Neural-network predictions for possibly hypothetical materials (not simulated directly).

Formula, Symmetry, System, Theory, Surface energy [J m⁻²]
tetragonal Pt3Cu, "P4/mbm, no. 127", (201) slab, ML-r2SCAN meta-GGA, 1.79
monoclinic LaZnO(AsO4), "P2_1/c, no. 14", (111) slab, ML-r2SCAN meta-GGA, 0.79
LaMn2Pd5Pt, Pmma, (001) surface, ML-r2SCAN meta-GGA, 1.45
trigonal Cd35SnTe36, "P3m1, no. 156", (10-10) slab, ML-r2SCAN+rVV10, 0.35